- TiAl(101) bonded to N-terminated Ta2N(11−21) (ε-Fe2N type): ML-r²SCAN+rVV10 (remark: this method failed a lab check) Wad (capped at 2γ_metal) 3.5 J/m^2